In place of calculations or measurements, all entries below give a machine-learned model's estimate of what the named method would yield. Some random noise has been added.

For a system consisting of the VSi2 (CrSi2 type)/Ge(111) heterointerface hosting an extra Cr atom between lattice sites (remark: an idealized interface), the ML-predicted r2SCAN segregation energy (energy change on moving the dopant from inside the semiconductor to its most stable interface site) is -3.41 eV.
For an interstitial Mn atom in the interfacial region of Ni3Si (Cu3Au type)/SiGe(001) (remark: an idealized interface), we find the ML-predicted r2SCAN interfacial segregation energy to be about -2.4 eV.
The value we adopt for the ML-predicted r2SCAN solute segregation energy (energy with the dopant at its preferred interface site less that with it in the semiconductor) of an extra B atom between lattice sites at the interface between Lu and Si(110) (remark: an idealized interface) is -3.5 eV.
Going by ML-predicted r2SCAN, the segregation energy (minimum dopant energy over interface sites minus its energy within the semiconductor) for B substituting for Si at an interface site in the amorphous Ga0.9Al0.1O1.5/Si(001) stack (remark: an idealized interface; a learned potential made the glass) should be -0.2 eV.
Going by ML-predicted r2SCAN, the dopant segregation energy for a single Co interstitial at the buried interface of VN (rock salt)-covered Si(111) (remark: an idealized interface) should be about -0.71 eV.
Density functional theory with ML-predicted r2SCAN puts the dopant segregation energy for substitutional Ga on the Ge site at the interface between VRh and Ge(001) (remark: an idealized interface) at -1.0 eV.
ML-predicted r2SCAN predicts the minimum segregation energy (interface minus semiconductor interior, at the most favourable site) for the Mo2C/SiGe(001) heterointerface hosting Sb substituting for Si (remark: an idealized interface) to be -0.9 eV.
Note that the ML-predicted r2SCAN solute segregation energy (energy with the dopant at its preferred interface site less that with it in the semiconductor) for a single Ag interstitial at the boundary between SiGe(001) and a film of amorphous La0.9Ga0.1O1.5 (remark: an idealized interface; a learned potential made the glass) is -1.7 eV.
In this work, the segregation energy (final minus initial energy as the dopant leaves the semiconductor interior for the best interface site) for Be on the Si sublattice at the interface that SiGe(001) forms with amorphous Y2O3 (remark: an idealized interface; a learned potential made the glass) at the ML-predicted r2SCAN level is -1.3 eV.
Turning to a single Cu interstitial at the interface between Mo3Si and Si(110) (remark: an idealized interface), the ML-predicted r2SCAN best-site segregation energy (interface minus semiconductor interior) amounts to about -1.8 eV.
For an interface between NbGe2 (CrSi2 type) and SiGe(110) containing the Zr_i defect (remark: an idealized interface), the ML-predicted r2SCAN dopant segregation energy (best interface site relative to the semiconductor interior, negative if the interface is preferred) is -3.1 eV.
At the ML-predicted r2SCAN level, the interface segregation energy for the F_i defect placed at the Mg-on-Si(001) interface (remark: an idealized interface) is -2.89 eV.
For VN (rock salt) on Si(110) with substitutional S on the Si site at the interface (remark: an idealized interface), ML-predicted r2SCAN gives the segregation energy (dopant energy at the best interface site minus that inside the semiconductor) as about -1.74 eV.
The ML-predicted r2SCAN number for the minimum segregation energy (interface minus semiconductor interior, at the most favourable site) of the Te_Si substitutional defect at the buried interface of PtGa2-covered SiGe(110) (remark: an idealized interface) is about -2.5 eV.
Note that the ML-predicted r2SCAN segregation energy per dopant atom for Bi on the Si sublattice located at the Si(110)/ErSi boundary (remark: an idealized interface) is -0.83 eV.
